{"formula": "Bi3Fe on a HfO2 substrate", "xc": "ML-r2SCAN meta-GGA", "remark": "a learned potential made the glass", "rigid work of separation [J/m2]": 0.19}
{"formula": "Al2GeS(101) surface", "sg": "I-42d", "case": "from the bulk band edges", "xc": "ML-r2SCAN+rVV10", "valence band maximum below the vacuum level [eV]": 5.20}